Q: What does ML-r2SCAN+rVV10 give for K2Na2Se4Ti (C2/m)?
A: The hole effective mass is 1.35 mₑ.

Task: estimate the ML-r2SCAN meta-GGA result for Li3BiIn2O6 (C2/m).
Answer: hole effective mass 1.70 mₑ

Q: What does ML-r2SCAN+rVV10 give for PbS3Sr2 (Immm)?
A: The hole effective mass is 0.53 mₑ.

Task: estimate the ML-r2SCAN meta-GGA result for Dy3AsO7 (P-1).
Answer: hole effective mass 3.3 mₑ

Q: What does ML-r2SCAN+rVV10 give for PaPdRbS3 (Cmcm)?
A: The hole effective mass is 1.71 mₑ.

Task: estimate the ML-r2SCAN meta-GGA result for Al3O7P (C2/m).
Answer: hole effective mass 4.3 mₑ

Q: What does ML-r2SCAN+rVV10 give for AgCeCsI6 (P-31c)?
A: The hole effective mass is 7.8 mₑ.

Task: estimate the ML-r2SCAN+U result for Ge3Li2MnO8 (R-3m).
Answer: hole effective mass 11.7 mₑ

Task: estimate the ML-r2SCAN meta-GGA result for OZn2 (Pn-3m).
Answer: hole effective mass 0.66 mₑ

Q: What does ML-r2SCAN+rVV10 give for AcFeS4Sr (P2_1/m)?
A: The hole effective mass is 1.01 mₑ.

Q: What does ML-r2SCAN+rVV10 give for Ba15O17Ti (Pmm2)?
A: The hole effective mass is 1.58 mₑ.

Q: What does ML-r2SCAN meta-GGA give for ordered Ba0.75Sr0.25O (I-42d)?
A: The hole effective mass is 1.23 mₑ.